Estimates, from a fitted model

# ML-estimated electrical resistivity [μΩ cm]; ML-estimated total thermal conductivity [W/m·K]; ML-estimated volume modulus [GPa]; ML-estimated rigidity modulus [gigapascals]; ML-estimated highest Raman-active frequency [cm-1]
Cs0.95Rb0.05Cu4Se3 is 197 1.2 39.6 15.4 220
S2ZrIr5Si2 is 112 6.6 215 87 495
Tb3Al3CoGe2 is 76 9 91 64 316
Na2MgIn is 18.9 40 23.3 11.7 211
Tm4Sb3 is 145 3.8 74 37.1 189
GdHo3Cu4Sb8 is 55 15 73 29.1 195
PrSn4Al12 is 39.1 21 69 30.7 325
Sm0.25Ce2.75InC0.934N0.025 is 179 1.3 59 33.6 360
Ce2Si3Ag2 is 98 1.8 83 45.6 373
La3Ir4Ge4 is 189 5.2 145 45.5 262
FeSiPt is 208 4.3 193 67 393
Ni2P2Ir is 56 18 211 72 464
Tl(NbSe)2 is 256 4.1 58 30.5 278
Y4Ni2CePt is 145 1.5 65 22.8 196
Pt2MnSi2 is 69 13 186 67 421
tetragonal GdPd3Sn (P4mm) is 73 11 114 37.5 227